These calculated values have been blurred a little, so none is exact.

The short answer is that the approximate HSE06 binding energy E_b for neutral pair from neutral constituents (positive if bound) for a Li–vacancy defect pair (Li_Ga–V_O) in beta-Ga2O3 is 5.15 eV.
The approximate HSE06 value of the binding energy E_b for neutral pair from neutral constituents (positive if bound) for an Y–H defect pair (Y_Zr–H_i) in monoclinic ZrO2 (P21/c) is 4.87 eV.
Approximate HSE06 puts the binding energy E_b for neutral pair from neutral constituents (positive if bound) for a P–vacancy defect pair (P_Te–V_Cd) in zinc blende CdTe (remark: the host may rearrange around P_Te–v_Cd(0); P_Te–v_Cd can rearrange into a lower defect) at about 0.72 eV.
Based on approximate HSE06, the binding energy E_b for neutral pair from neutral constituents (positive if bound) for a Be–Be defect pair (Be_Ga–Be_Ga) in zinc blende GaSb (F-43m) is estimated at -0.25 eV.
We report the approximate HSE06 binding energy E_b for neutral pair from neutral constituents (positive if bound) for a Ga–Ni defect pair (Ga_Si–Ni_i) in diamond cubic Si as 0.69 eV.
We consider N on O's site next to a vacancy of Zn in InGaZnO4 (P2/m, an ordered alloy) (remark: the host may rearrange around N_O–v_Zn(0); N_O–v_Zn can rearrange into a lower defect; the host may rearrange around v_Zn(0)), for which the approximate HSE06 binding energy E_b for neutral pair from neutral constituents (positive if bound) is about 2.18 eV.
As for a Cl–Cl defect pair (Cl_Se–Cl_Se) in 2H-WSe2 (P63/mmc), the binding energy E_b for neutral pair from neutral constituents (positive if bound) with approximate HSE06 comes out at about 0.36 eV.
Modelling a Se–Se defect pair (Se_P–Se_P) in zinc blende InP with approximate HSE06, one finds that the binding energy E_b for neutral pair from neutral constituents (positive if bound) is about -0.5 eV.
In approximate HSE06, the binding energy E_b for neutral pair from neutral constituents (positive if bound) associated with a Hf–Hf defect pair (Hf_Ge–Hf_Ge) in alpha-quartz GeO2 (P3121) is about -0.33 eV.
With exchange and correlation described by approximate HSE06, the binding energy E_b for neutral pair from neutral constituents (positive if bound) for Mg on Zr's site next to Si on Zr's site in monoclinic ZrO2 (P21/c) (remark: the host may rearrange around Mg_Zr–Si_Zr(0)) is 1.22 eV.
We consider a F–F defect pair (F_i–F_i) in diamond cubic Si, for which the approximate HSE06 binding energy E_b for neutral pair from neutral constituents (positive if bound) is about 1.57 eV.
The approximate HSE06 binding energy E_b for neutral pair from neutral constituents (positive if bound) for a vacancy–H defect pair (V_P–H_i) in zinc blende GaP (F-43m) (remark: v_P–H_i can rearrange into a lower defect; v_P can rearrange into a lower defect) is 2.50 eV.
The binding energy E_b for neutral pair from neutral constituents (positive if bound) that approximate HSE06 assigns to a Ti–Zr defect pair (Ti_Hf–Zr_Hf) in o-HfO2 (Pca21) is about -0.47 eV.
